Q: What does ML-r2SCAN+rVV10 give for glassy TiO2–Al2O3–Y2O3 (83.7 mol% TiO2, 10.5 mol% Al2O3, 5.8 mol% Y2O3) (remark: a learned potential made the glass)?
A: The mass density ρm is 3.99 g/cc.

Task: estimate the ML model of a dielectric-dependent hybrid + SOC result for the β-AlGaO3/β-Ga2O3 heterojunction on β-Al1.5In0.25Ga0.25O3(001) (remark: this method failed a lab check).
Answer: valence band offset ΔEv (positive if lower in β-Ga2O3) -0.11 eV

Q: What does ML-r2SCAN with hybrid band edges give for the amorphous HfxSi1−xO2 (x = 0.9)/4H-SiC interface (remark: a learned potential made the glass; this method failed a lab check)?
A: The CBO (Hf0.9Si0.1O2 relative to 4H-SiC) is 1.08 eV.

Q: What does ML-HSE06 hybrid DFT give for KB4Sb3W8O32 (P-1)?
A: The predicted band gap is 1.21 eV.